Estimates, from a fitted model

Columns: ML-estimated highest phonon frequency [cm-1]; ML-estimated atomic volume [Å³]; ML-estimated Debye temperature Θ_D [K]
BaBiS3 = 310 27.4 215
ErGaWO6 = 870 11.62 433
KLiZnO2 = 580 12.92 437
NaGdTl2Ga2Cl12 = 360 28.7 158
Ba3Nb2CuO9 = 800 13.63 398
Ba2Ta2O7 (Cmc2_1, orthorhombic) = 860 14.65 356
Al0.67Ga0.33P = 450 20.4 485
Sr3Ga2As4 = 250 26.7 259
GdF2 = 350 15.05 302
Rb4TbNi3GeC4 = 1300 23.3 212
Mg2As0.48P1.52O7 = 1200 11.08 646
Br9La5Mn2 = 210 31.2 170
Na2MgAsCl7 = 370 25.5 212
GdN6 = 2200 14.08 302
TbTmO3 = 620 13.92 402
CsC = 1700 34.1 123
MgP2 = 480 22.4 412
RbAgF2.97H0.03 = 550 16.73 222
Bi2MgPbO6 = 630 13.75 296
DyAsS4 = 440 23.4 253
SmTm2O4 = 630 14.45 384
Sr2(CN2)F2 = 1900 16.67 287
MgMo6 = 330 15.87 403